These calculated values have been blurred a little, so none is exact

monoclinic HfO2, Al_Hf-Si_Hf pair
functional: approximate HSE06
location of ε(0/-1) above the valence band edge: 1.38 eV